# Output of a DFT surrogate for possibly hypothetical materials

Calculations on AgIn$_2$Ge$_3$F$_{15}$ [#11] with ML-HSE06 yield a high-frequency relative permittivity of 2.45. With ML-r²SCAN+U, we obtain for TcNiAcO$_6$ [#149] an average electron effective mass of 1.37 m_e. With ML-r2SCAN, we obtain for Be$_3$TeSeO [#9] a r2SCAN high-frequency relative permittivity of 5.56. Calculations on Zn$_3$Be$_2$Y$_2$SiO$_{10}$ [#2] with ML-HSE06 yield a predicted E$_g$ of 5.03 eV. Calculations on a (11-20) slab of TiHfCa$_2$O$_6$ [#185] (from the bulk band edges) with ML-r²SCAN+U yield a VBM depth below vacuum of 5.79 eV. With ML-r2SCAN, we obtain for Hf in Ni at 650 K a Gibbs free energy of grain boundary segregation of -0.89 eV. Calculations on the InP$_{0.4375}$As$_{0.5625}$/Al$_{0.3125}$Ga$_{0.6875}$As$_{0.625}$Sb$_{0.375}$ heterojunction, coherently strained to (001)-oriented InP with ML-HSE06 with spin–orbit coupling (remark: this method failed a lab check) yield a valence-band offset (InAs$_{0.5625}$P$_{0.4375}$ minus Al$_{0.3125}$Ga$_{0.6875}$As$_{0.625}$Sb$_{0.375}$) of -0.30 eV. Calculations on antisite carbon on the gallium sublattice (C$_{\mathrm{Ga}}$) in GaHf$_2$PC$_4$ [#31] with ML-r²SCAN with HSE06 band edges (remark: further charges may be stable) yield a (0/-1) charge transition level above the VBM of 1.04 eV. Calculations on Ta$_2$OAs [#194] with ML-r2SCAN (remark: without LO-TO splitting) yield a highest optical phonon frequency at Γ of 494 cm⁻¹. Calculations on GeOHF [#14] with ML-r²SCAN+rVV10 yield a predicted E$_g$ of 4.20 eV. With ML-r2SCAN, we obtain for ZrFeRhB2 [I-4m2] a plasma frequency of 3.97 eV. Calculations on NiCoV$_2$B$_2$ [#166] with ML-PBEsol yield a predicted E$_g$ of 0.00 eV. With ML-r²SCAN+rVV10, we obtain for SrAs$_2$S$_4$ [#1] a κ$_L$ (avg., isotopically pure, 300 K, r2SCAN-BTE) of 0.68 W/mK. With ML-r²SCAN+rVV10 with HSE06 band edges, we obtain for KMgF$_3$(110) [Pm-3m]/Sr$_3$Sn$_2$O$_7$(100) [Cmcm] a valence-band offset (KMgF$_3$ minus Sr$_3$Sn$_2$O$_7$) of -4.18 eV. Calculations on the Pt$_3$Sn(111)/1L-WSi$_2$N$_4$ contact with ML-r²SCAN+rVV10 with HSE06 band edges (remark: this method failed a lab check) yield an electron barrier height of 1.56 eV. With ML-r²SCAN+rVV10, we obtain for a (110) slab of PtY$_2$Te$_2$ [#224] a γ$_{surf}$ of 0.60 J m-2. With ML-r²SCAN+D3, we obtain for Si$_{0.09}$As$_{0.19}$Te$_{0.33}$Se$_{0.39}$ glass (remark: a learned potential made the glass) a predicted bandgap without tail states of 1.36 eV. With ML-HSE06, we obtain for Si$_{0.87}$Mg$_{0.13}$O$_{1.87}$ glass (remark: a learned potential made the glass) a predicted E$_{gap}$ (incl. tail states) of 5.82 eV. With ML-r²SCAN+rVV10 with HSE06 band edges, we obtain for As_{Hf} in HfSnTe3 [P21/c, no. 14] (remark: further charges may be stable) a (0/-1) charge transition level above the VBM of 0.16 eV. Calculations on TiScSiO$_x$N$_y$ glass (Ti:Sc:Si = 64:20:16, O:N = 79:21) with ML-r2SCAN (remark: a learned potential made the glass) yield a ΔE$_f$ of -2.59 eV/atom. Calculations on Ge$_{0.17}$Sb$_{0.1}$Te$_{0.13}$S$_{0.6}$ glass with an ML model of a learned potential yield a density (d) of 3.36 g/cm^3. Calculations on bilayer NbTe$_3$ with ML-r²SCAN+rVV10 (remark: this method failed a lab check) yield an energy per unit area required to separate the layers of 0.409 J m-2. Calculations on AlRaNaO$_3$ [#15] with ML-r2SCAN yield a shear modulus G of 40.0 GPa. Calculations on interstitial H in Li2O [Fm-3m] with ML-HSE06 (remark: further charges may be stable) yield a (0/-1) charge transition level above the VBM of 4.45 eV.